Estimates, from a fitted model

Columns: ML-estimated coefficient of thermal conductivity [W/(m K)]; ML-estimated formation enthalpy per atom [eV/atom]
RbAgO0.97S0.03, 1.06 -0.90
YRbSO, 2.90 -2.64
Ti₂NaBO₆ (R3̄c, No. 167), 3.46 -2.99
Gd₂.₉₁Fe₅Pb₀.₀₉O₁₂, 4.15 -2.52
Ga₃ErBa₄O₁₀, 1.63 -2.91
PrRbS₂O₈, 1.74 -2.37
MgSiP1.7As0.3, 9.7 -0.54
Zr₅Ba₆S₁₆, 1.13 -2.11
Sc₆K₃IO₁₀, 2.86 -3.31
Y₄BaGe₂S₃O₈, 2.16 -2.91
Eu₀.₅La₀.₅SbSe₂O, 1.00 -1.71
Ni3B4, 34.6 -0.23
Dy₂Lu₂Er₂Ge₆O₂₁, 3.09 -2.90
Ge0.4Si0.6O2, 7.2 -2.69
Sb1.35As0.65, 9.9 -0.03
Cu3NbS3.91Se0.09, 3.77 -0.71
CuZr₂Ge₄, 14.3 -0.60
Mg₅Si₁₅.₈₅Ge₀.₁₅Pd₁₀, 3.07 -0.46
Dy₂Cs₃Br₉, 0.477 -2.22
I-4 K5Pr4Si4O16Cl, 1.50 -3.19
Zr₁.₁₂Co₀.₉₈Sb₀.₅₄Ga₀.₃₆, 8.8 -0.65
Sc1.03Yb0.97Si2O7, 4.96 -3.51
Pb₂NaCl₅, 0.52 -1.44
LaSbTe₂O, 1.19 -1.57